Neural-network predictions for real and hypothetical materials.

* Ba$_2$AgInTe$_5$ (barium silver indium telluride) (Cmc2$_1$), antisite In on the Ba sublattice: ML-r2SCAN with HSE06 band edges (remark: further charges may be stable) (0/+) defect level above the top of the valence band 0.4 eV
* amorphous Si20Ge14Te66: an ML model of a learned potential ρ 4.6 g/cm^3
* interface of β-(Al$_x$Sc$_{1-x}$)$_2$O$_3$ (x = 0.625) with β-(Al$_x$In$_{1-x}$)$_2$O$_3$ (x = 0.75), (001) orientation, at the in-plane lattice constant of β-Al$_{1.25}$In$_{0.25}$Ga$_{0.5}$O$_3$: an ML model of a dielectric-dependent hybrid + SOC (remark: this method failed a lab check) CBO (β-Al$_{1.5}$In$_{0.5}$O$_3$ − β-Al$_{1.25}$Sc$_{0.75}$O$_3$) -0.8 eV
* FeIrBe$_2$ intermetallic (Fm$\bar{3}$m), (331) facet: ML-DFT (r2SCAN) surface energy 2.5 J m⁻²